Compound; Symmetry; Theory; Result
trigonal AlCu7Pd4; P-3m1, #164; ML-DFT-r2SCAN; CIELAB lightness L* 84.0
monoclinic KInTePdS4; P21, #4; ML-r2SCAN+rVV10; estimated V(dE_g/dV) 1.66 eV